Machine-learning estimates, not calculations

estimated r2SCAN run on YF3 [Pnma], interstitial Ta diffusion, orthorhombic, charge +3 finished: long-range migration barrier = 1.91 eV
estimated HSE06 run on wurtzite GaN [P63mc], 1NN complex of the Na interstitial with Ge on the Ga sublattice finished: binding energy (positive if they attract) (Ge_Ga(+1) + Na_i(+1) + 2 e⁻ → Ge_Ga–Na_i(0)) = -0.36 eV
ML-estimated HSE06 run on monoclinic HfO2, complex of an extra, interstitial hafnium atom and a sodium interstitial (remark: shallow levels aren't counted) finished: position of the +1/0 level above the VBM = 4.95 eV
ML-predicted HSE06 run on CdTe, diffusing Ru interstitials carrying total charge +1, zinc-blende finished: energy barrier for diffusion (excluding formation) = 0.75 eV
estimated HSE06 run on HfSiO4 [I41/amd], nearest-neighbor pair of a N atom at an interstitial site and a Br atom occupying an O site (remark: shallow levels aren't counted) finished: ε(+2/+1) − E_V = 2.2 eV
surrogate HSE06 run on bixbyite Sc2O3, one Cl atom in place of a host O atom paired with an interstitial Cr atom at nearest-neighbour distance (remark: shallow levels aren't counted) finished: (+3/+2) level measured from the valence band maximum = 2.67 eV
ML-HSE06 run on alpha-quartz GeO2, single H interstitial adjacent to Mo at a site normally held by Ge finished: neutral binding energy = 0.89 eV
ML-HSE06 run on crystalline InGaZnO4, with Ga and Zn ordered in rows, Re atom occupying a Zn site next to Sc on the Zn site finished: neutral-state association energy = -0.13 eV
ML-HSE06 run on monoclinic ZrO2, Ta on Zr's site next to Ti on Zr's site finished: binding energy of the complex formed via Ta_Zr(+1) + Ti_Zr(-1) → Ta_Zr–Ti_Zr(0) = 0.28 eV
estimated HSE06 run on zinc-blende ZnSe [F-43m], K_i defect with interstitial Li as its nearest neighbour finished: binding energy associated with K_i(+1) + Li_i(+1) → K_i–Li_i(+2) = -0.3 eV
ML-predicted r2SCAN run on silicon, 0 state of mobile interstitial As finished: kinetic barrier to long-range diffusion = 0.26 eV
ML-estimated HSE06 run on 2H-MoS2, P_S substitution next to Se replacing a S atom finished: equilibrium binding energy at the valence band's top = -0.04 eV
ML-estimated r2SCAN run on Ga2O3 [C2/m], diffusing Pd interstitials with charge 0, β-phase finished: kinetic barrier to long-range diffusion = 0.36 eV
ML-estimated HSE06 run on wurtzite AlN, Ag replacing an Al atom paired with Sn replacing an Al atom finished: complex binding energy, Ag_Al(-1) + Sn_Al(+1) → Ag_Al–Sn_Al(0) = 0.63 eV
ML-HSE06 run on A-La2O3, Mo on La's site next to W on La's site finished: energy gain upon Mo_La(-2) + W_La(-2) → Mo_La–W_La(-4) = 0.8 eV
surrogate HSE06 run on ZnTe, +2 state of Hf in interstitial configuration, zinc-blende finished: migration barrier = 1.58 eV
ML-estimated r2SCAN run on Al2O3, mobile interstitial Ge in the +2 charge state, θ-phase finished: kinetic barrier to long-range diffusion = 0.91 eV
estimated HSE06 run on HfZrO4 [Pc], complex of cadmium at a zirconium site and a N_O substitution, an ordered alloy (remark: shallow levels aren't counted) finished: transition level above valence band (+2/+1) = 1.69 eV
ML-estimated HSE06 run on bulk hexagonal BN, complex of Na substituting for B and a Sb_B substitution finished: binding energy in the neutral charge state = 4.03 eV
ML-predicted HSE06 run on low quartz (SiO2), first-neighbour pair formed by Re occupying one Si site and the K_Si substitutional defect (remark: shallow levels aren't counted) finished: charge transition level (-1/-2) below the conduction band minimum = 4.16 eV
ML-estimated HSE06 run on 2H-WS2 [P63/mmc], first-neighbour pair formed by a single Cu interstitial and substitutional Se on the S site (remark: shallow levels aren't counted) finished: thermodynamic charge transition level (+1/0) from the valence band = 1.25 eV
ML-estimated r2SCAN run on Ge [Fd-3m], fluorine migration by the vacancy mechanism, diamond-cubic, on Ge's site, paired with a vacancy of Ge, charge -2 finished: kinetic barrier to long-range diffusion = 1.35 eV
ML-estimated HSE06 run on cubic Y2O3, fluorine in place of one oxygen atom paired with a P_O substitution finished: energy released by the reaction F_O(-1) + P_O(-1) → F_O–P_O(-2) = 0.2 eV
ML-HSE06 run on β-Si3N4, interstitial Si atom directly beside one Ti atom in place of a host Si atom finished: pair binding energy at total charge -1 = 1.42 eV
ML-predicted r2SCAN run on TiO2, Ru interstitial with charge 0, rutile finished: energy barrier for diffusion (excluding formation) = 1.3 eV
surrogate HSE06 run on cubic BAs [F-43m], 1NN complex of interstitial Co with S at a site normally held by As (remark: shallow levels aren't counted) finished: transition level below conduction band (+1/0) = 0.65 eV
estimated r2SCAN run on ZrN [Fm-3m], vacancy-assisted Al on N sites (with V_N), rock-salt finished: long-range migration barrier = 4.07 eV
surrogate r2SCAN run on SnO [P4/nmm], Mo on interstitial sites in charge state +2, tetragonal finished: migration energy = 1.07 eV
surrogate HSE06 run on Cu2O [Pn-3m], interstitial S diffusion, cuprite, charge 0 finished: migration barrier = 0.62 eV
ML-HSE06 run on diamond, complex of Al substituting for C and a K atom at an interstitial site finished: defect-pair binding energy for Al_C(-1) + K_i(+1) → Al_C–K_i(0) = 1.25 eV
ML-HSE06 run on tetragonal SrTiO3, Al at a site normally held by Sr in the first coordination shell of the Cu-on-Ti substitution finished: binding energy for all-neutral constituents = 3.13 eV
ML-estimated HSE06 run on wurtzite beryllium oxide [P6_3mc, No. 186], complex of Ti replacing Be and the vanadium interstitial finished: binding energy E_b (energy released on pairing) for Ti_{Be}¹⁺ + vanadium_{i}¹⁺ -> (Ti_{Be}–vanadium_{i})²⁺ = 0.35 eV